Approximate values from a learned model.

| formula | symmetry | case | theory | result |
|---|---|---|---|---|
| monoclinic Cu₂CdGeTe₂S₂ | C2, no. 5 | at 300 K | ML-r2SCAN | lattice thermal conductivity along the c axis 4 W m⁻¹ K⁻¹ |
| monoclinic V(SbS₄)F | C2/c, no. 15 | - | ML-r2SCAN+U | C66 20 GPa |
| AgLi2PS4 | Pmn21 | - | ML-r2SCAN | phonon contribution to the Helmholtz free energy (T = 100 K) 44 meV/atom |
| Ba2Rh2O2S3 | C2/m | (20-1) surface, from the bulk band edges | ML-r2SCAN+rVV10 | CBM depth below vacuum 3.2 eV |
| ScFeGe | Pnma | - | ML-r2SCAN | phonon contribution to the Helmholtz free energy (T = 100 K) 33 meV/atom |
| orthorhombic Mg₂Nb₂O₇ | Imma, no. 74 | - | ML-HSE06 | estimated Eg^SOC 4.1 eV |
| triclinic Si₂₀H₂₀N₂O₈Cd | P1̄, no. 2 | - | ML-r2SCAN+rVV10 shifted to the HSE06 gap | estimated optical absorption onset relative to Eg 0.11 eV |
| rhombohedral Sr₂Pt₃Sn | R3̄m, no. 166 | - | ML-r2SCAN | ħω_p,min 4.2 eV |